## rhombohedral BaLa₂Y₄Mg₂Ir₆ (No. 160)
ML-DFT (r2SCAN) results
wavelength (dip in reflectance): 470 nm

## Nb5SiAs2 (I4/mcm)
ML-DFT (r2SCAN) results
states at Fermi level: 0.54 per eV per atom

## tetragonal MgSc₂ReTe₆ (No. 82)
ML-r²SCAN+rVV10 results
Poisson ratio: 0.31

## tetragonal SrCu₄Sn₄ (No. 87)
ML-DFT (r2SCAN) results
absorption of a small sphere in water (400 to 700 nm): 13 μm²/μm³

## orthorhombic GdCoO₃
ML-r²SCAN+U results
mean sound speed: 3.9 km/s

## orthorhombic DyOsSi₂ (No. 63), V_Dy (q = 0) defect
ML-DFT (r2SCAN) results
remark: 4f moments left out
change of the net moment by a vacancy: 0.00 μB

## orthorhombic Cs₂Ni₃Te₄ (No. 69)
ML-r²SCAN+rVV10 results
zero point energy: 23 meV/atom

## monoclinic Y₆GeTe₅ (No. 12)
ML-r²SCAN+rVV10 results
permittivity at 633 nm (ε1): 4